Machine-learning estimates for materials that may not exist

Calculations on sodium(110) on top of Ti-terminated titanium aluminum carbide 312 (0001) with ML-r2SCAN+rVV10 (remark: this method failed a lab check) yield a work of interfacial separation per unit area of 1.4 J m-2.
With ML-r2SCAN+rVV10, we obtain for amorphous Te₆₄Sb₁₉Ga₁₇ (remark: a learned potential made the glass) a per-atom formation energy of -0.1 eV atom⁻¹.